formula; symmetry; theory; remark; result
melt-quenched amorphous Ti0.59K0.41O1.385; -; ML-r2SCAN with HSE06's shift; "a learned potential made the glass; this method failed a lab check"; estimated Tauc gap energy ET 4.44 eV
amorphous B0.5Si0.5O1.5N0.17 on Si; -; ML-r2SCAN with hybrid band edges; "a learned potential made the glass; this method failed a lab check"; CBO (barrier for electrons) 3.31 eV
Ge2S(311) surface; Fm-3m, cubic; ML-r2SCAN; -; work function φ 4.57 eV
P4132 Nb3Al2C(110) on Fd-3m Ni(111), fit 2; -; ML-r2SCAN+rVV10; this method failed a lab check; ideal work of separation 4.16 J/m^2